ML-r²SCAN+rVV10 gives bilayer ZrS (remark: this method failed a lab check) a work of separation W_sep of 0.480 J m⁻².